Surrogate-model predictions for known or invented materials:

With ML-DFT-r2SCAN, we obtain for a-Zn-La-Ti (35 at.% La and 16 at.% Ti, balance Zn) (remark: a learned potential made the glass) a formation energy of -0.12 eV atom⁻¹.
With ML-r²SCAN+rVV10, we obtain for non-crystalline zirconium hafnium silicon magnesium oxide (Hf/(Zr+Hf+Si+Mg) = 0.19, Si/(Zr+Hf+Si+Mg) = 0.15, Mg/(Zr+Hf+Si+Mg) = 0.05) (remark: a learned potential made the glass) a formation energy of -3.54 eV atom⁻¹.
Calculations on non-crystalline tantalum zirconium hafnium niobium oxide (Zr/(Ta+Zr+Hf+Nb) = 0.22, Hf/(Ta+Zr+Hf+Nb) = 0.12, Nb/(Ta+Zr+Hf+Nb) = 0.08) with ML-r²SCAN+rVV10 (remark: a learned potential made the glass) yield a formation energy of -3.21 eV atom⁻¹.
Calculations on amorphous Ba78B14Si8 with ML-DFT-r2SCAN (remark: a learned potential made the glass) yield a formation energy of -0.14 eV atom⁻¹.
With ML-r²SCAN+rVV10, we obtain for non-crystalline AlBON (22.2 at.% Al, 22.2 at.% B, 34 at.% O and 21.7 at.% N) (remark: a learned potential made the glass) a formation energy of -2.13 eV atom⁻¹.
With ML-r²SCAN+rVV10, we obtain for amorphous Si48Lu36Co16 oxynitride with 45% N (remark: a learned potential made the glass) a formation energy of -2.27 eV atom⁻¹.
Calculations on non-crystalline zirconium strontium oxide (Sr/(Zr+Sr) = 0.48) with ML-r²SCAN+rVV10 (remark: a learned potential made the glass) yield a formation energy of -3.47 eV atom⁻¹.
Calculations on non-crystalline silicon aluminum barium oxide (Al/(Si+Al+Ba) = 0.3, Ba/(Si+Al+Ba) = 0.13) with ML-r²SCAN+rVV10 (remark: a learned potential made the glass) yield a formation energy of -3.11 eV atom⁻¹.
Calculations on non-crystalline AlLaON (32.1 at.% Al, 13.1 at.% La, 29.1 at.% O and 25.8 at.% N) with ML-r²SCAN+rVV10 (remark: a learned potential made the glass) yield a formation energy of -2.42 eV atom⁻¹.
Calculations on amorphous Se64Sb9Nb27 with ML-r²SCAN+rVV10 (remark: a learned potential made the glass) yield a formation energy of -0.62 eV atom⁻¹.
With ML-r²SCAN+rVV10, we obtain for non-crystalline Se-Si-As-Al (33 at.% Si, 25 at.% As and 5 at.% Al, balance Se) (remark: a learned potential made the glass) a formation energy of -0.22 eV atom⁻¹.
Calculations on amorphous Co92Si8 oxide with ML-r²SCAN+rVV10 (remark: a learned potential made the glass) yield a formation energy of -1.69 eV atom⁻¹.
Calculations on non-crystalline Sb-Se-Zn (42 at.% Se and 6 at.% Zn, balance Sb) with ML-r²SCAN+rVV10 (remark: a learned potential made the glass) yield a formation energy of -0.13 eV atom⁻¹.
Calculations on a-Ta-P-Si (19 at.% P and 15 at.% Si, balance Ta) with ML-DFT-r2SCAN (remark: a learned potential made the glass) yield a formation energy of -0.41 eV atom⁻¹.
Calculations on amorphous Zn41Si40W19 oxide with ML-r²SCAN+rVV10 (remark: a learned potential made the glass) yield a formation energy of -2.35 eV atom⁻¹.
Calculations on non-crystalline indium zinc gallium tin oxide (Zn/(In+Zn+Ga+Sn) = 0.3, Ga/(In+Zn+Ga+Sn) = 0.28, Sn/(In+Zn+Ga+Sn) = 0.06) with ML-r²SCAN+rVV10 (remark: a learned potential made the glass) yield a formation energy of -1.78 eV atom⁻¹.